To the reader: each result here is what a machine-learned model estimates the named functional would give, not a calculation or measurement. Some random noise has been added.

Based on estimated r²SCAN, the interface segregation energy for substitutional Sb at the junction of Y₅Sn₃ and Si(001) (remark: an idealized interface) is estimated at -0.8 eV.
Using estimated r²SCAN, we find that the segregation energy (final minus initial energy as the dopant leaves the semiconductor interior for the best interface site) for the N interstitial where AuZn meets Si(110) (remark: an idealized interface) is -1.10 eV.
According to estimated HSE, the total binding energy (energy released on assembling the neutral cluster from isolated neutral defects) for a dopant-vacancy complex of composition Te2Ga2V in diamond cubic Si (Fd-3m) equals 8.1 eV.
The segregation energy per dopant atom obtained with estimated r²SCAN for the Sn_Si substitutional defect at the PdIn (CsCl type)/SiGe(001) interface (remark: an idealized interface) is -0.59 eV.
We consider In occupying one Si site at the interface of Tb₂O₃ on Si(001) (remark: an idealized interface; a learned potential made the glass), for which the estimated r²SCAN segregation energy per atom (most stable interface position minus a position inside the semiconductor) is 0.2 eV.
System: a vanadium interstitial adjacent to a C interstitial in zinc-blende SiC; functional: estimated HSE; E_bind (neutral pair from neutral constituents, isolated defects minus complex): 2.1 eV.
When a pair made of substitutional Sb on the C site and substitutional Ca on the Si site in 3C-SiC (F-43m) is treated with estimated HSE, the pair binding energy (isolated defects minus complex) for neutral pair from neutral constituents is 1.8 eV.
The entry for interstitial Au at an interface site in the ScSi/Si(111) stack (remark: an idealized interface) records the estimated r²SCAN segregation energy (negative when the best interface site is more stable than a site inside the semiconductor) as -1.78 eV.
For a system consisting of the Au-O pair (Au_i–O_C) in 4H-SiC (P63mc, no. 186), the estimated HSE binding energy (energy released on pairing) for neutral defects is 3.5 eV.
At the estimated r²SCAN level, the work of separation after relaxation for Sb(0001) bonded to RuB₂(110) with C impurities at 7.6e14 cm⁻² in between (remark: not checked against measurements) is 0.52 J/m^2.
Density functional theory with estimated r2SCAN+rVV10 puts the relaxed work of adhesion for the Cu(111)/LiTaO₃(101̄0) interface with H impurities at 7.1e14 cm⁻² (remark: this method failed a lab check: a work of adhesion's change between two substrates) at 0.7 J/m^2.
For TiN(001) on Pd₂Si(112̄1) with B at 0.50 monolayer coverage trapped beneath the film (remark: not checked against measurements), the estimated r²SCAN relaxed work of separation (cost per unit area of detaching the film, with the impurity on the more favourable face) is about 1.7 J/m^2.
Question: For Cu(111) on HfSiO₄(100) with 1/4 ML of C trapped beneath the film (remark: not checked against measurements), what is the relaxed work of adhesion in estimated r²SCAN? Answer: 0.1 J/m^2.
The predicted binding energy (positive if they attract) (between neutral defects) for a vacancy–sulfur defect pair (Va_{O}–S_{O}) in rhombohedral perovskite LaAlO3, using estimated HSE, is about 0.40 eV.
For a single C2V defect in diamond cubic Si (Fd-3m), we find the estimated HSE total association energy (energy released when the vacancy and all dopants come together, all species neutral) to be 1.1 eV.
Next is the Pt_i defect sitting between the Mg film and the Si(001) surface (remark: an idealized interface), where estimated r²SCAN puts the interface segregation energy at about -2.72 eV.
We consider interstitial Li next to interstitial Mn in anatase TiO2 (I41/amd), for which the estimated HSE pairing energy (neutral pair from neutral constituents, > 0 is attractive) is 0.6 eV.
Density functional theory with estimated r²SCAN puts the film-substrate work of separation (including relaxation, with the impurity remaining on the surface where it is more stable) for Sb(0001) on NiSi(011) with 11.1 atoms of B per square nanometre where the two meet (remark: not checked against measurements) at 0.2 J/m^2.
